compound	space group	case	method	remark	result
Al3 Ca1 Cd1 Ga3 O12 Sr1	#143	-	ML-r2SCAN+rVV10	-	compression modulus 118 GPa
Cs5 Ge2 Te5	#12	-	ML-r2SCAN+rVV10	-	modulus of rigidity (G) 6 GPa
film of NiAl on BAs (001)	-	-	ML-r²SCAN	-	specific interface energy γi 1.4 J/m2
film of AuGa on AlGaSb2 (001)	-	-	ML-r²SCAN	-	specific interface energy γi 0.5 J/m2
Tl (0001) bonded to LiTaO3 (11−20) (lithium niobate structure)	-	-	ML-r2SCAN+rVV10	this method failed a lab check	interfacial cleavage energy 0.4 J/m2
Al1 Zn1 Zr1	#194	-	ML-r²SCAN	-	modulus of rigidity (G) 86 GPa
BaPdP	I41md	-	ML-r2SCAN+rVV10	-	plasma energy ħω_p 3.1 eV
Mg2Ti2Sb2As2O15	P21/m	-	ML-r²SCAN	-	modulus of rigidity (G) 49 GPa
(100)-oriented Ag1 Ni1 O4 V1 surface	#62	from the bulk band edges	ML-HSE	-	VBM depth below vacuum 6.8 eV
Ba3 O5 S2 Sb2	#25	-	ML-HSE	-	predicted Eg 0.8 eV
Mg (10-10) contact to 1L antimonene	-	-	ML-r2SCAN+rVV10 with HSE06 band edges	this method failed a lab check	Schottky barrier to the conduction band 0.7 eV
Nb (100) contact to 1L MoSSe (S side down)	-	-	ML-r2SCAN+rVV10	-	unrelaxed separation energy per unit area 3.5 J/m2
Fm-3m CoSi2(110) on Cm AlGa3N4(010) [wurtzite (11-20)]	-	-	ML-r2SCAN+rVV10 with HSE06 band edges	this method failed a lab check	Schottky barrier to the conduction band 1.3 eV
Ba1 Eu2 Ga2 Sn7	#166	-	ML-r²SCAN	-	plasma energy ħω_p 2.5 eV
(101)-oriented Cu5 Rh1 surface	#65	-	ML-r²SCAN	-	NH3 adsorption energy using the regularized-restored SCAN (r²SCAN) functional -0.9 eV
barium bromate	#147	-	ML-HSE	-	predicted Eg 6.0 eV
Cu5 Ge8 Zn5	#8	-	ML-r²SCAN	without LO-TO splitting	highest-frequency Γ mode without LO–TO splitting 248 cm^-1
Al2 Ca2 Hf2 O9	#60	N substituting for O	ML-HSE	further charges may be stable	acceptor ionization energy (0/1-) 2.5 eV
cubic Rb2PtCl6 (111)/orthorhombic LaAsTe (100) interface	-	-	ML-r2SCAN+rVV10 with HSE06 band edges	-	VBO (Rb2PtCl6 relative to LaAsTe) -2.4 eV
Ta (110) bonded to Si3N4 (10−10) (α-silicon nitride structure)	-	-	ML-r2SCAN+rVV10	this method failed a lab check	interfacial cleavage energy 3.6 J/m2
non-crystalline SiO2-ZnO (molar ratio 81:19)	-	-	ML-r²SCAN	a learned potential made the glass	ε(0) 4.8
Bi (0001) bonded to YAlO3 (010) (orthorhombic perovskite structure)	-	-	ML-r2SCAN+rVV10 with HSE06 band edges	-	Schottky barrier to the conduction band 3.7 eV
Ag2 Mg1 Se1 Si1 Te3	#8	Te antisite on the Se site, growth conditions giving the lowest defect formation energy	ML-r2SCAN+rVV10 with HSE06 band edges	further charges may be stable	formation energy (EF = Eg/2) -0.1 eV
a-Ga61Ta35Sn4	-	-	ML-r2SCAN+rVV10	a learned potential made the glass	formation energy per atom 0.0 eV atom⁻¹
(001)-oriented K1 Li1 Nb1 Nd1 O5 surface	#129	from the bulk band edges	ML-r²SCAN	4f levels left out	VBM depth below vacuum 4.4 eV
Bi2 O4 Zn1	#12	-	ML-r2SCANh	without LO-TO splitting	highest-frequency Γ mode without LO–TO splitting 592 cm^-1
non-crystalline Al2O3-SiO2-La2O3-MgO (molar ratio 46:30.2:12.7:11.1)	-	-	ML-r²SCAN	a learned potential made the glass	formation energy per atom -3.2 eV atom⁻¹
N3 Pd2 Rh1	#123	-	ML-r²SCAN	-	plasma energy ħω_p 4.6 eV
orthorhombic K2PtS2 (011)/orthorhombic CsPbBr3 (010) interface	-	-	ML-r2SCAN+rVV10 with HSE06 band edges	-	VBO (K2PtS2 relative to CsPbBr3) 0.5 eV
Ge2 In2 Pt3	#12	-	ML-r²SCAN	-	predicted Eg 0.0 eV
film of NbO on α-Ga2O3 (11-20)	-	-	ML-r²SCAN	-	specific interface energy γi -3.6 J/m2
Mn1 Mo6 Nb1	#82	-	ML-r²SCAN	-	ΔHf 0.0 eV atom⁻¹